Estimated by a model fitted to DFT

When Ga(010) in contact with CdF2(110) is calculated with ML-estimated r2SCAN+rVV10 (remark: this method failed a lab check: a work of adhesion's change between two substrates), the ideal work of separation (W_sep) is 1.12 J m⁻².
When MgS(100)/ScF3(100) is calculated with ML-estimated r2SCAN+rVV10, the separation work is 0.52 J m⁻².
We ran ML-estimated r2SCAN+rVV10 on Ac(100)/Cr5B3(112) and found that its separation work is 2.99 J m⁻².
When Fm-3m Ir(110) on P-43m Cu3VSe4(100) is calculated with ML-estimated r2SCAN+rVV10 (remark: this method failed a lab check: work of separation), the separation work is 2.03 J m⁻².
We ran ML-estimated r2SCAN+rVV10 on MgTe(10-10)/RbDyS2(11-20) and found that its separation work is 0.63 J m⁻².
When TaS2(0001)/ScGe(111) is calculated with ML-estimated r2SCAN+rVV10, the separation work is 1.21 J m⁻².
We ran ML-estimated r2SCAN+rVV10 on Ag2GeS3(110)/CdTe(100) and found that its separation work is 0.67 J m⁻².
We ran ML-estimated r2SCAN+rVV10 on NbAs(001)/SrTl(100) and found that its separation work is 2 J m⁻².